tetragonal Ir4CrP (#123) | ML-DFT (r2SCAN) | bulk modulus B_0: 294 GPa
triclinic K3V5O14 (potassium pentavanadate) (#2) | ML-DFT (r2SCAN) | electron band mass: 8.1 mₑ
tetragonal ScHfRuRh(001) surface (#99) | ML-DFT (r2SCAN) | surface energy per unit area: 2.15 J/m^2
VH2 on ZnSe(001) | ML-DFT (r2SCAN) | interface energy: 1.04 J/m^2
Al2O3 with a crystalline Nb3Ta overlayer | ML-DFT (r2SCAN) (remark: a learned potential made the glass) | unrelaxed work of separation: 3.09 J/m^2
bilayer of WCd2Te4 | ML-r2SCAN+rVV10 (remark: this method failed a lab check) | W_sep: 0.306 J/m^2
In0.8125Al0.1875As/GaSb on InP(001) | ML-HSE06 with spin–orbit coupling (remark: this method failed a lab check) | valence band offset E_v(first layer) − E_v(second layer): -0.86 eV
orthorhombic BO(OLi) (#62) | ML-HSE06 with spin-orbit coupling where it matters | electron band mass: 0.63 mₑ
Al3VO7 (R3m), (11-26) surface, from the bulk band edges | ML-hybrid DFT (HSE06) | ionisation energy: 8.99 eV
Hf (P6/mmm), dilute Co solute | ML-DFT (r2SCAN) | solution energy relative to the elemental solute: 0.99 eV
rhombohedral Ba3Sb4O9(01-18) surface (#146) | ML-DFT (r2SCAN) | surface energy per unit area: 0.37 J/m^2
Ac8PdTa6SeO32 (P1) | ML-r2SCANh | estimated bandgap: 2.36 eV
InGaP (In fraction 0.5)/SiGe (Ge fraction 0.5) heterojunction on a (110) GaAs substrate | ML-HSE06 with spin–orbit coupling (remark: this method failed a lab check) | conduction band offset E_c(second layer) − E_c(first layer): -0.31 eV
orthorhombic K2TaI5·H2O (#62) | ML-r2SCAN+U and HSE06 | static dielectric constant: 7.9
ScInSe3 (Cmc21), neutral Se vacancy, Se-rich | ML-HSE06+D3 | E_form: 1.98 eV
triclinic Ga5As2P3O15 (#1) | ML-DFT (r2SCAN) | formation enthalpy: -2.00 eV/atom
monoclinic Tl2B2Se7 (#15) | ML-r2SCAN+rVV10 (remark: without LO-TO splitting) | highest optical phonon frequency at Γ: 603 cm-1
In0.5Al0.5As0.9375P0.0625/Zn0.6875Cd0.3125Se0.25Te0.75 heterojunction on a (001) GaSb substrate | ML-HSE06 with spin–orbit coupling (remark: this method failed a lab check) | conduction band offset E_c(second layer) − E_c(first layer): 0.40 eV
trigonal Sr4Ta2MoSO12 (#156) | ML-DFT (r2SCAN) | bulk modulus B_0: 132 GPa
orthorhombic Tl2VF6 (#71) | ML-r2SCAN+U and HSE06 | high-frequency dielectric constant ε_∞: 2.79
monoclinic K6Hf4SnPt5S23 (#10) | ML-r2SCAN+rVV10 | formation enthalpy: -1.17 eV/atom
triclinic Sr3Al4O9 (#2), point defect Mg_{Al} | ML-hybrid DFT (HSE06) (remark: further charges may be stable) | (0/-) level relative to the valence band maximum: 1.02 eV
monoclinic NaBeNi4Al6O18 (#11) | ML-DFT (r2SCAN) | estimated bandgap: 0.28 eV
rhombohedral Sr3Mg3Zn8Ni4 (#146) | ML-DFT (r2SCAN) | room-temperature resistivity: 35.1 micro-ohm cm
cubic ScGaO3 (#221), point defect V_{O}^{×}, μ_O at the O-rich limit | ML-DFT (r2SCAN) | E_form: 3.68 eV
HfMo2 on 4H-SiC(0001) | ML-r2SCAN with HSE06 band edges (remark: this method failed a lab check) | electron Schottky barrier: 1.06 eV
Td-WTe2/monolayer MoSi2N4 contact | ML-r2SCAN+rVV10 with HSE06 band edges (remark: this method failed a lab check) | electron Schottky barrier: 0.95 eV
Rh8P2Al (C2/m) | ML-DFT (r2SCAN) (remark: without LO-TO splitting) | highest optical phonon frequency at Γ: 390 cm-1
TmTl(111) [Pm-3m]/Si2CN4(100) [Aea2] Schottky contact | ML-r2SCAN+rVV10 with HSE06 band edges (remark: this method failed a lab check; 4f levels left out) | electron Schottky barrier: 2.44 eV
In2Se2S (I41md), N on Se's site | ML-hybrid DFT (HSE06) (remark: further charges may be stable) | (0/-) level relative to the valence band maximum: 1.13 eV
tetragonal Ti26Nb2Mo4C19N13 (#123) | ML-DFT (r2SCAN) | formation enthalpy: -1.25 eV/atom
Cs3KHf2O6 (Pmc21) | an ML model of a calculation of effective masses (r2SCAN on HSE06's structure, without spin-orbit coupling) | average effective mass of holes: 6.6 mₑ